Rough figures, taken from calculations and perturbed at random

{"formula": "4H-SiC", "sg": "P6_3mc", "case": "pair made of Si-site vanadium and C-site B", "xc": "approximate HSE", "ε(-2/-1) − Ev [eV]": 3.19}